Estimates, from a fitted model

Typical value at room temperature, ML-estimated atomic volume Ω of UZrNCl₂: 19.57 Å³ per atom